# A fitted model's guesses for known or invented materials

- amorphous Si86Nb14 oxide: ML-r2SCAN+rVV10 (remark: a learned potential made the glass) density 2.49 g/cm³
- amorphous 57ZnO·23SnO2·20SiO2: ML-r2SCAN+rVV10 (remark: a learned potential made the glass) density 5.18 g/cm³
- non-crystalline As<sub>11</sub>Ge<sub>15</sub>S<sub>8</sub>Se<sub>66</sub>: ML-r2SCAN+rVV10 (remark: a learned potential made the glass) density 4.06 g/cm³
- non-crystalline Al<sub>0.51</sub>Si<sub>0.28</sub>Zr<sub>0.14</sub>Hf<sub>0.07</sub>O<sub>x</sub>N<sub>y</sub> (N/(N+O) = 0.2): ML-r2SCAN+rVV10 (remark: a learned potential made the glass) density 3.91 g/cm³
- non-crystalline Al<sub>0.95</sub>K<sub>0.05</sub>O<sub>1.45</sub>: ML-r2SCAN+rVV10 (remark: a learned potential made the glass) density 3.08 g/cm³
- non-crystalline Ga<sub>0.6</sub>In<sub>0.34</sub>Zn<sub>0.06</sub>O<sub>1.47</sub>: ML-r2SCAN+rVV10 (remark: a learned potential made the glass) density 5.88 g/cm³
- non-crystalline Pb<sub>12</sub>Se<sub>20</sub>Te<sub>68</sub>: ML-r2SCAN+rVV10 (remark: a learned potential made the glass) density 5.86 g/cm³
- non-crystalline Bi<sub>8</sub>Te<sub>47</sub>Ti<sub>45</sub>: ML-r2SCAN+rVV10 (remark: a learned potential made the glass) density 5.68 g/cm³
- amorphous Fe90P10: ML-r²SCAN (remark: a learned potential made the glass) density 7.37 g/cm³
- non-crystalline Si<sub>0.55</sub>Hf<sub>0.36</sub>Zr<sub>0.09</sub>O<sub>2</sub>: ML-r2SCAN+rVV10 (remark: a learned potential made the glass) density 4.83 g/cm³
- non-crystalline Ge<sub>36</sub>Sb<sub>26</sub>Te<sub>38</sub>: ML-r2SCAN+rVV10 (remark: a learned potential made the glass) density 5.69 g/cm³
- non-crystalline Hf<sub>0.61</sub>Ba<sub>0.23</sub>W<sub>0.16</sub>O<sub>1.93</sub>: ML-r2SCAN+rVV10 (remark: a learned potential made the glass) density 7.59 g/cm³
- non-crystalline Ga<sub>23</sub>Ge<sub>17</sub>Te<sub>60</sub>: ML-r2SCAN+rVV10 (remark: a learned potential made the glass) density 5.35 g/cm³
- non-crystalline W<sub>0.55</sub>Si<sub>0.45</sub>O<sub>x</sub>N<sub>y</sub> (N/(N+O) = 0.5): ML-r2SCAN+rVV10 (remark: a learned potential made the glass) density 6.39 g/cm³
- amorphous As14Sb29Si16Te41: ML-r2SCAN+rVV10 (remark: a learned potential made the glass) density 5.23 g/cm³
- amorphous Al52Hf26Ni22 oxide: ML-r2SCAN+rVV10 (remark: a learned potential made the glass) density 5.77 g/cm³
- a-Co<sub>40</sub>Fe<sub>32</sub>Nb<sub>10</sub>Ta<sub>18</sub>: ML-r²SCAN (remark: a learned potential made the glass) density 10.58 g/cm³
- amorphous Si68B20Ga6Au6 oxide: ML-r2SCAN+rVV10 (remark: a learned potential made the glass) density 2.51 g/cm³
- non-crystalline Ge<sub>14</sub>S<sub>20</sub>Se<sub>49</sub>Te<sub>17</sub>: ML-r2SCAN+rVV10 (remark: a learned potential made the glass) density 4.15 g/cm³
- non-crystalline Sn<sub>0.34</sub>Al<sub>0.27</sub>In<sub>0.27</sub>Mg<sub>0.12</sub>O<sub>1.61</sub>: ML-r2SCAN+rVV10 (remark: a learned potential made the glass) density 5.60 g/cm³
- non-crystalline As<sub>14</sub>Se<sub>68</sub>Si<sub>18</sub>: ML-r2SCAN+rVV10 (remark: a learned potential made the glass) density 3.73 g/cm³
- amorphous Al62Hf22Nb16 oxide: ML-r2SCAN+rVV10 (remark: a learned potential made the glass) density 5.18 g/cm³
- non-crystalline Hf<sub>6</sub>N<sub>80</sub>P<sub>14</sub>: ML-r²SCAN (remark: a learned potential made the glass) density 4.12 g/cm³
- non-crystalline Ge<sub>40</sub>Sb<sub>24</sub>Se<sub>16</sub>Te<sub>20</sub>: ML-r2SCAN+rVV10 (remark: a learned potential made the glass) density 5.46 g/cm³
- non-crystalline Ga<sub>0.73</sub>Ca<sub>0.21</sub>La<sub>0.06</sub>O<sub>x</sub>N<sub>y</sub> (N/(N+O) = 0.19): ML-r2SCAN+rVV10 (remark: a learned potential made the glass) density 4.81 g/cm³
- non-crystalline Al<sub>0.59</sub>B<sub>0.35</sub>Li<sub>0.06</sub>O<sub>1.44</sub>: ML-r2SCAN+rVV10 (remark: a learned potential made the glass) density 2.67 g/cm³
- non-crystalline Ta<sub>0.97</sub>Si<sub>0.03</sub>O<sub>2.485</sub>: ML-r2SCAN+rVV10 (remark: a learned potential made the glass) density 7.30 g/cm³
- amorphous Ge50In31Sb19: ML-r2SCAN+rVV10 (remark: a learned potential made the glass) density 6.08 g/cm³
- non-crystalline Si<sub>0.52</sub>Al<sub>0.48</sub>O<sub>x</sub>N<sub>y</sub> (N/(N+O) = 0.15): ML-r2SCAN+rVV10 (remark: a learned potential made the glass) density 2.75 g/cm³
- amorphous W78Y22 oxide: ML-r2SCAN+rVV10 (remark: a learned potential made the glass) density 5.54 g/cm³
- non-crystalline S<sub>27</sub>Ta<sub>51</sub>Te<sub>22</sub>: ML-r2SCAN+rVV10 (remark: a learned potential made the glass) density 10.34 g/cm³
- non-crystalline Te<sub>0.73</sub>Hf<sub>0.27</sub>O<sub>2</sub>: ML-r2SCAN+rVV10 (remark: a learned potential made the glass) density 6.21 g/cm³